Estimates, from a fitted model

Columns: ML-estimated elastic constant C11 [gigapascals]; ML-estimated Debye temperature [kelvin]; ML-estimated point of fusion [K]; ML-estimated formation energy [eV/atom]; ML-estimated highest optical phonon frequency [cm⁻¹]
Rb0.25Cs0.75SbO3 = 140 302 1418 -1.9 790
MnCu2P = 160 327 1227 -0.24 320
NbPb = 170 225 1430 0.00 210
Rh3Au = 330 355 1761 0.09 220
LiPrF4 = 120 373 1150 -4.0 450
KNaCrO4 [No. 173] = 60 329 984 -2.0 930
Ti3P7 = 260 619 1519 -0.8 460
HBr0.94F0.06 = 10 141 199 -0.45 1900
VPtNi = 360 386 1737 -0.29 260
SeAg = 51 152 867 -0.10 200
CaBr1.7I0.3 = 43 164 1034 -2.3 220
MgAs = 90 323 1315 -0.59 300
Ni0.21Mn0.79 [Fm-3m] = 140 409 1441 -0.12 290
Ca3Si2F13Cl = 100 397 915 -3.7 770
Cr0.9Fe0.1 = 340 571 1862 0.07 330
DyCoGa5 [P4/mmm] = 190 371 1294 -0.45 270